tin vanadium bromide SnV2Br6 (P312, no. 149) by ML-HSE06 hybrid DFT => estimated band gap Eg 2.97 eV
largely disordered MgRu in contact with a-HfO2, with 2 O/nm² at the interface by ML-r2SCAN meta-GGA (remark: a learned potential made the glass) => rigid work of separation 3.99 J m-2
cesium rubidium selenide CsRbSe (P4/nmm, no. 129) by ML-r2SCAN+rVV10 => bulk modulus 15.4 GPa
Ca3SiO(100) grown on ruthenium monosilicide (110) by ML-r2SCAN+rVV10 with HSE06 band edges => VBM of Ca3SiO relative to RuSi 0.17 eV
VCrSiC (P-3m1), neutral C vacancy, C-rich by ML-r2SCAN meta-GGA => E_form 0.92 eV
intermetallic TiMoAl2 (P4/mmm, no. 123) by ML-r2SCAN meta-GGA => E_form -0.34 eV per atom
copper(100) covered by cuprous oxide (111), lattice match 2 by ML-r2SCAN+rVV10 (remark: this method failed a lab check) => interfacial work of separation 2.32 J m-2
Ba2Ge2Te5 (Pna2_1, no. 33) by ML-r2SCAN+rVV10 => effective mass of holes 1.17 m_e
a-Ge0.7Er0.3O1.85/4H-SiC heterojunction by ML-r2SCAN with hybrid band edges (remark: a learned potential made the glass; this method failed a lab check; 4f levels left out) => CBM of Ge0.7Er0.3O1.85 relative to 4H-SiC 0.06 eV
C2/m TaSb2(001) on Fm-3m Na2Te(111), fit 2 by ML-r2SCAN+rVV10 with HSE06 band edges (remark: this method failed a lab check) => barrier height ΦBn 0.65 eV
Sc5Si3 deposited on InAlP2(110) by ML-r2SCAN with HSE06 band edges (remark: this method failed a lab check) => barrier height ΦBn 0.86 eV
a-GeO2/gallium antimonide heterojunction by ML-r2SCAN with hybrid band edges (remark: a learned potential made the glass; this method failed a lab check) => CBM of GeO2 relative to GaSb 1.08 eV
copper bismuth telluride Cu3BiTe4 (P2/m, no. 10) by ML-r2SCAN+rVV10 => E_form -0.06 eV per atom
titanium aluminide deposited on aluminum nitride (0001) by ML-r2SCAN meta-GGA => energy per unit interface area 1.73 J m-2
SiAg8GeAs2S12 (Pna2_1, no. 33) by ML-r2SCAN meta-GGA => estimated band gap Eg 1.19 eV
amorphous Si0.67Ge0.33O2 by ML-r2SCAN+rVV10 (remark: a learned potential made the glass) => ΔEf -2.55 eV per atom